{"compound": "amorphous (SiO2)0.876(Nb2O5)0.124", "method": "ML-r²SCAN+rVV10", "remark": "a learned potential made the glass", "formation energy [eV/atom]": -2.94}
{"compound": "amorphous Ga5Si12Se83 (at.%)", "method": "an ML model of a learned potential", "density [g/cm³]": 3.80}
{"compound": "La2CuVTe4", "space_group": "Fddd", "system": "(010) surface", "method": "ML-r²SCAN", "ionization energy [eV]": 4.41}
{"compound": "Li7Pr2TaCo2Sn4O22", "space_group": "C2/c, monoclinic", "method": "ML-HSE", "remark": "4f levels left out", "predicted band gap [eV]": 2.29}
{"compound": "Sc2S3", "space_group": "P-1", "system": "interstitial Sc, in the growth that favours it most", "method": "ML-r²SCAN with HSE06 band edges", "remark": "further charges may be stable", "formation energy with Fermi level in mid gap [eV]": -1.53}
{"compound": "CdTe0.375S0.625–Al0.8125Ga0.1875As0.3125Sb0.6875 heterointerface grown on GaSb(110)", "method": "ML-HSE06 + SOC", "remark": "this method failed a lab check", "electron barrier from the first layer into the second [eV]": 0.98}
{"compound": "AlSnIrO6", "space_group": "P-31c", "method": "ML-r²SCAN", "shear modulus [GPa]": 113}
{"compound": "C10H10CoN4O4", "space_group": "P21/c, monoclinic", "system": "N-site Zn", "method": "ML-r²SCAN with HSE06 band edges", "remark": "further charges may be stable", "transition level above valence band (0/-1) [eV]": 2.20}
{"compound": "SrNbWO6", "space_group": "P21/m, monoclinic", "system": "O vacancy (V_O) diffusion, path: the easiest", "method": "ML-r²SCAN on a learned potential's paths", "migration barrier [eV]": 0.93}
{"compound": "BaGe6N8", "space_group": "Imm2, orthorhombic", "system": "neutral Ba-site vacancy, Ba-rich conditions", "method": "ML-r²SCAN", "formation energy [eV]": 8.12}
{"compound": "PbS (100)/GeSb2Te4 (0001) interface", "method": "ML-r²SCAN+rVV10 with HSE06 band edges", "valence offset (film less substrate) [eV]": 0.15}
{"compound": "PdTe (10-10) contact on rhombohedral MoS2 (0001)", "method": "ML-r²SCAN+rVV10 with HSE06 band edges", "remark": "this method failed a lab check", "electron barrier [eV]": 0.74}
{"compound": "KMgH3 (110)/ZnTe (110) interface, fit 2", "method": "ML-r²SCAN+rVV10 with HSE06 band edges", "valence offset (film less substrate) [eV]": -2.04}
{"compound": "LaYAgAl", "space_group": "P4mm, tetragonal", "method": "ML-r²SCAN", "plasma frequency [eV]": 3.23}
{"compound": "amorphous (B2O3)0.667(La2O3)0.185(MgO)0.148", "method": "ML-r²SCAN+rVV10", "remark": "a learned potential made the glass", "density [g/cm³]": 3.44}
{"compound": "Immm Li2PdO2(011) on R-3m AgScO2(01-12)", "method": "ML-r²SCAN+rVV10", "remark": "this method failed a lab check", "work of separation [J/m²]": 1.00}
{"compound": "Hg0.25Mg0.75Se0.75Te0.25/Al0.125Ga0.875Sb on InP(001)", "method": "ML-HSE06 + SOC", "remark": "this method failed a lab check", "electron barrier from the first layer into the second [eV]": 0.50}
{"compound": "Fd-3m YPt2(110) on P-43m Cu3TaS4(110)", "method": "ML-r²SCAN+rVV10 with HSE06 band edges", "remark": "this method failed a lab check", "electron barrier [eV]": 1.18}
{"compound": "Al3SbSe6(001) slab", "space_group": "P-1, triclinic", "method": "ML-r²SCAN+rVV10", "ionization energy [eV]": 5.97}
{"compound": "amorphous Ge35As4Te61 (at.%)", "method": "ML-r²SCAN+rVV10", "remark": "a learned potential made the glass", "Young's modulus [GPa]": 23.3}
{"compound": "Ba7MgU8O32", "space_group": "P1, triclinic", "method": "ML-B3LYP", "static dielectric constant": 15.9}
{"compound": "Cs2UOBr5", "space_group": "I4mm, tetragonal", "method": "ML-r²SCAN+U", "predicted band gap [eV]": 2.35}
{"compound": "NaAgCu2O4(100) slab", "space_group": "C2/m, monoclinic", "system": "from the bulk band edges", "method": "ML-HSE", "ionization energy [eV]": 6.11}
{"compound": "Ga0.3125In0.6875As–In0.25Al0.5625Ga0.1875As0.25Sb0.75 heterointerface grown on InP(001)", "method": "ML-HSE06 + SOC", "remark": "this method failed a lab check", "hole barrier from the first layer into the second [eV]": -0.47}
{"compound": "CsDySeS", "space_group": "I213, cubic", "method": "ML-r²SCAN", "static dielectric constant": 11.8}
{"compound": "SrHfSi2O7(010) slab", "space_group": "P21/c, monoclinic", "method": "ML-r²SCAN+rVV10", "ionization energy [eV]": 5.94}
{"compound": "a-Al2O3 with a Hf3Sb overlayer, with 7 interfacial O atoms per nm²", "method": "ML-r²SCAN", "remark": "a learned potential made the glass", "unrelaxed work of separation [J/m²]": 2.64}
{"compound": "amorphous Zr0.92Ba0.06Al0.02O0.51N0.947", "method": "ML-r²SCAN", "remark": "a learned potential made the glass", "static dielectric constant": 28.3}
{"compound": "CuInO(AsO4)", "space_group": "Pnma, orthorhombic", "method": "ML-HSE", "electronic permittivity": 3.52}
{"compound": "Al3ZnGa4AsSe10", "space_group": "Pma2", "system": "Mg on Ga's site", "method": "ML-r²SCAN with HSE06 band edges", "remark": "further charges may be stable", "transition level above valence band (0/-1) [eV]": 0.65}
{"compound": "Re(0001) on SrO(001) (rock salt structure)", "method": "ML-r²SCAN+rVV10", "remark": "this method failed a lab check", "work of separation [J/m²]": 1.00}
{"compound": "amorphous La47Ge19Si14Sb20 (at.%)", "method": "ML-r²SCAN with HSE06's shift", "remark": "a learned potential made the glass; this method failed a lab check", "predicted Tauc gap [eV]": 1.78}